At the ML model of the study of adsorption in HSE06+D4 (starting from r2SCAN's structures) level, the (10-10) surface of hexagonal Co<sub>6</sub>Ge<sub>2</sub>B in P-62m, hexagonal shows an adsorption energy of H2O by HSE06+D4 of -0.62 eV.